# Machine-learning estimates (not calculations)

crystal, theory, remark, static dielectric constant
non-crystalline Ta-Al-Ti-Bi-O (cation ratio Ta:Al:Ti:Bi = 45:36:14:5), ML-DFT-r2SCAN, a learned potential made the glass, 15.4
"amorphous SiLaOxNy (Si:La = 71:29, O:N = 75:25)", ML-DFT-r2SCAN, a learned potential made the glass, 11.3